Estimates, from a fitted model

# ML-estimated energy gap [eV]; ML-estimated ε_∞
Ir0.335Co0.335Se2: 0.64 15.8
RbScWS4: 1.3 6.1
Gd2S3O12: 6.7 2.75
Ag4MoC3O11: 3.0 3.79
RhTa0.2Nb0.8O4: 1.8 7.5
K9AgBi6IBr27: 2.4 4.22
Sn0.9Te0.1Cl2: 3.3 4.71
CsZn0.36W1.64O6: 3.6 3.85
H6C4.8RhRu1.2O9 (space group Pnnm, no. 58): 3.2 3.06
Na2CoSn3Te8: 0.67 10.3
IAg(ClO4)2: 3.9 3.42
Si3As0.16N3.84: 5.1 4.15
BaNd2Zn0.3Cd0.7S5: 2.5 6.2
Li1.99Na0.01Ga2GeS6 (space group Fdd2, no. 43): 3.6 4.64
Na5AgSn1.99Ge0.01S7: 2.5 4.26
RbPdCl2.86Br0.14: 1.9 3.77